ML-r²SCAN+rVV10 with HSE06 band edges gives single-layer molybdenum ditelluride supported on nickel disilicide (111) (remark: this method failed a lab check) an n-type Schottky barrier of 0.6 eV.